Rough figures, taken from calculations and perturbed at random.

The approximate r²SCAN+rVV10 with HSE06 band edges data give the barrier height for electrons going from HfS2 to In2Se3-tet for In2Se3-tet on HfS2 as about 0.49 eV.
Result for the titanium–vacancy pair moving on the gallium sublattice in gallium monophosphide (F-43m, cubic, zinc-blende, q=-2), approximate HSE06 level, ΔE_m for 3D migration: 1.9 eV.
We consider the InAs/AlGaSb (Al content 12.5%) interface on a (001) GaSb substrate, for which the approximate HSE06 + spin-orbit coupling barrier height for holes going from InAs to Al0.125Ga0.875Sb is -0.46 eV.
We report the approximate HSE06 acceptor ionization energy (0/−) for W on Hf's site in HfO2 (Pca21) as about 4.54 eV.
If you need the metastable acceptor ionization energy (0/−) for a titanium–oxygen defect pair (Ti_Ga–O_i) in monoclinic gallium sesquioxide, approximate HSE06 gives 2.2 eV.
Approximate PBE0 puts the transition level (2+/0) above E_v for a tin–zirconium defect pair (Sn_Ga–Zr_Ga) in monoclinic gallium sesquioxide (remark: at or just beyond a band edge in HSE06) at 4.48 eV.
For ZrSeS/PtSeTe bilayer (remark: unreliable, as it has next to no gap), approximate r²SCAN+rVV10 with HSE06 band edges gives the barrier height for electrons going from PtSeTe to ZrSeS as -0.8 eV.
Here the barrier height for holes going from HfSe2 to PtSeS for PtSeS/HfSe2 bilayer (remark: this method failed a lab check: barrier for holes) is given by approximate r²SCAN+rVV10 with HSE06 band edges as 0.9 eV.
Turning to AlP/Al0.0625Ga0.9375P on AlP(001), the approximate HSE06 + spin-orbit coupling barrier height for holes going from AlP to Al0.0625Ga0.9375P amounts to about -0.4 eV.
